formula, symmetry, case, theory, remark, result
BaSr3B8C8, P-42m, -, ML-r2SCAN, -, static dielectric constant 17.1
Pa2NbFe3N12, R-3m, -, ML-r2SCAN, -, plasma frequency 1.64 eV
Ba3O2(SbO4), Cmc2_1, -, ML-r2SCAN, -, estimated band gap 0.54 eV
BaSr2S3, Fm-3, "S hopping between interstitial positions, path: the easiest", ML-HSE06 on a learned potential's paths, -, migration barrier 0.51 eV
YFe4Zn2, P42/mnm, (100) surface, ML-r2SCAN, -, work function 3.55 eV
"junction between In0.3125Ga0.6875P and AlP, strained to GaAs (001)", -, -, ML-HSE06 with spin–orbit coupling, this method failed a lab check, electron barrier from the first layer into the second -0.55 eV
BaNbO2(AsO4), P2_1/c, (001) surface plane, ML-r2SCAN, -, surface energy 0.62 J/m2
Hg2ZnSe2S, Cmc2_1, N_S center, ML-HSE06, further charges may be stable, transition level above valence band (0/-1) 0.07 eV
Cs2Mg2SnBr4, I4/mmm, -, ML-HSE06, -, estimated band gap 0.53 eV
tetragonal TiAl(110) contact on cubic SiC2N4(110), -, -, ML-r2SCAN+rVV10 with HSE06 band edges, this method failed a lab check, electron barrier 2.62 eV
Cc Cu2GeSe3(010) on R-3m RbNdO2(10-14), -, -, ML-r2SCAN+rVV10 with HSE06 band edges, 4f levels left out, valence offset (film less substrate) 1.41 eV
(2-1-12) SrCrNpO6 surface, P-31c, -, ML-r2SCAN, -, surface energy 0.64 J/m2
W3Co on amorphous HfO2 with 2 O/nm² between them, -, -, ML-r2SCAN, a learned potential made the glass, unrelaxed work of separation 3.05 J/m²
BaSn(VO4)2, C2/m, K on Ba's site, ML-DD-RSH-CAM, further charges may be stable, transition level above valence band (0/-1) 2.02 eV
Zn2V2O7, C2/m, -, ML-r2SCAN, -, static dielectric constant 23.8
TlNaO2, P6_3/mmc, -, ML-r2SCAN, -, estimated band gap 0.91 eV
Cu2TiO4, P4322, -, ML-r2SCAN, -, shear modulus 58 GPa
Rb3GePSe7, P-1, -, ML-r2SCAN and r2SCAN+rVV10, -, static dielectric constant 7.4
YGa2 contact on N-terminated diamond(001), -, -, ML-r2SCAN with HSE06 band edges, this method failed a lab check, electron barrier 3.42 eV
Sr3Y12HgTe8, P4mm, -, ML-r2SCAN+rVV10, -, plasma frequency 2.29 eV
ZrNbCu2Ge4, P4mm, "Ge–Zr antisite pair, charge: 0", ML-r2SCAN, -, energy to exchange two nearby atoms 2.95 eV
Ti3P4, Immm, "P–Ti antisite pair, charge: 0", ML-r2SCAN, -, energy to exchange two nearby atoms 3.95 eV
Ti, P6_3/mmc, Au in dilute solid solution, ML-r2SCAN, -, heat of solution from its element -0.86 eV
Ba3GaN3, Pnma, -, ML-r2SCAN, -, shear modulus 21.1 GPa
Ca3La on amorphous HfO2, -, -, ML-r2SCAN, a learned potential made the glass; this method failed a lab check, effective work function 3.23 eV
hexagonal MoC(11-20) contact on cubic BAs(110), -, -, ML-r2SCAN+rVV10 with HSE06 band edges, this method failed a lab check, electron barrier 1.26 eV
Ba10Hf3Zr5Si2O30, Pmc2_1, Mg_Ba center, ML-HSE06, further charges may be stable, transition level above valence band (+1/0) 0.79 eV
Rb2LaSb4O12F, R3, -, ML-r2SCAN+rVV10, -, mean electron effective mass 0.45 m_e
Sc4ZrRh, C2/m, -, ML-r2SCAN, -, bulk modulus 75 GPa
La33ScZnP4Rh3, P4/nmm, -, ML-r2SCAN, -, formation energy -0.43 eV/atom
monolayer PtTe2 on Zr(0001), -, -, ML-r2SCAN+rVV10, -, unrelaxed work of separation 2.17 J/m²
SiZr3Sn4O12, Pc, -, ML-r2SCAN, -, bulk modulus 68 GPa